# Surrogate-model predictions for known or invented materials

| compound | space group | case | theory | remark | result |
|---|---|---|---|---|---|
| hafnium silicon lanthanum oxynitride glass (Si/(Hf+Si+La) = 0.3, La/(Hf+Si+La) = 0.1, N/(N+O) = 0.12) | - | - | ML-r2SCAN with HSE06's shift | a learned potential made the glass; this method failed a lab check | estimated E_Tauc 4.69 eV |
| film of GdGaO3(100) on BaS(100) | - | - | ML-r2SCAN+rVV10 | this method failed a lab check | work of separation 0.76 J/m² |
| C8H12I2O4 | P21/c | H vacancy | ML-r2SCAN+rVV10 with HSE06 band edges | further charges may be stable | E(0/1-) - E_VBM 2.44 eV |
| ordered Mg0.5Cd0.5Ga2Te2Se2 | No. 82 | - | ML-r²SCAN | - | effective hole mass 0.78 m_e |
| film of ZrSiO4(110) on PrMg(110) | - | - | ML-r2SCAN+rVV10 | this method failed a lab check | work of separation 1.80 J/m² |
| NdBi3S6 | No. 146 | - | ML-r2SCANh | - | high-frequency relative permittivity 9.2 |
| Sb0.31Te0.12Se0.57 glass | - | - | ML-r²SCAN | a learned potential made the glass | ε(0) 29.2 |
| AgGaSe2 | No. 122 | nickel substitutional on gallium | ML-DD-RSH-CAM | further charges may be stable | E(0/1-) - E_VBM 0.36 eV |
| Rb2UIBr5 | No. 8 | - | ML-HSE06 | - | estimated E_gap 2.96 eV |
| Ti2GaC(0001)/AlSb(100) | - | - | ML-r2SCAN+rVV10 with HSE06 band edges | this method failed a lab check | n-type barrier height 1.00 eV |
| BaGeSi3O9 | No. 188 | yttrium substitutional on barium | ML-DD-RSH-CAM | further charges may be stable | E(0/1-) - E_VBM 6.95 eV |
| TiRu3O8 | No. 71 | - | ML-r²SCAN | without LO-TO splitting | highest Γ-point phonon frequency 735 cm-1 |
| a-Al2O3 with a crystalline Nb3TiN4 overlayer | - | - | ML-r²SCAN | a learned potential made the glass | work of separation W_sep without relaxation 1.22 J/m² |
| Cr(110)/ML ZrS2 | - | - | ML-r2SCAN+rVV10 | - | ideal work of separation (unrelaxed) 2.90 J/m² |
| PbTiO3/LaScO3 heterojunction, (001) orientation, at the in-plane lattice constant of SrTiO3 | - | - | an ML model of a dielectric-dependent hybrid + SOC | this method failed a lab check | conduction band offset ΔEc (positive if lower in PbTiO3) 2.80 eV |
| film of AlN(10-10) on La2O2Se(0001) | - | - | ML-r2SCAN+rVV10 | this method failed a lab check | work of separation 1.87 J/m² |
| GeIr | C2/m | - | ML-r²SCAN | - | rigidity modulus 76 GPa |
| CoSi2(111)/ML GaTe | - | - | ML-r2SCAN+rVV10 with HSE06 band edges | this method failed a lab check | n-type barrier height 1.27 eV |
| MoAl5 contact on 4H-SiC(000-1) | - | - | ML-r2SCAN with HSE06 band edges | this method failed a lab check | n-type barrier height 2.30 eV |
| In2SnBr6 | No. 146 | nitrogen substitutional on tin | ML-HSE06 | further charges may be stable | E(1+/0) - E_VBM 0.70 eV |
| ZrTe2(0001)/Te2SO7(010) | - | - | ML-r2SCAN+rVV10 with HSE06 band edges | this method failed a lab check | n-type barrier height 0.69 eV |
| Al | P6/mmm | dilute Ge solute | ML-r²SCAN | - | ΔH_sol (elemental solute reference) 0.65 eV |
| β-gallia-type Ga2O3(100)/K(110) interface | - | - | ML-r2SCAN+rVV10 | this method failed a lab check | work of separation 0.60 J/m² |
| Lu2HgSiO6(01-1) surface | No. 2 | from the bulk band edges | ML-r²SCAN | - | E_vac − E_VBM 6.67 eV |